At the ML-DFT (r2SCAN) level, monoclinic MnNdSe2 in No. 14 shows a single-crystal elastic constant C66 of 35.4 GPa.
According to ML-DFT (r2SCAN), orthorhombic NiTi4B6 in No. 65 has a single-crystal elastic constant C66 of 209.2 GPa.
At the ML-DFT (r2SCAN) level, triclinic Sr2BaRb3S3O3 in No. 2 shows a single-crystal elastic constant C66 of 17.5 GPa.
According to ML-DFT (r2SCAN), monoclinic GaZn2PN4 in No. 7 has a single-crystal elastic constant C66 of 106.8 GPa.
At the ML-DFT (r2SCAN) level, Ba3Pd3Al8 in Immm shows a single-crystal elastic constant C66 of 43.6 GPa.
At the ML-r2SCAN+U and HSE06 level, BaLa2Y2O7 in I4mm shows a single-crystal elastic constant C66 of 51.2 GPa.
According to ML-DFT (r2SCAN), Ti3Cu3PdSe4 in Pm has a single-crystal elastic constant C66 of 41.5 GPa.
At the ML-r2SCAN+U level, tetragonal NiLa2GeO6 in No. 139 shows a single-crystal elastic constant C66 of 83.8 GPa.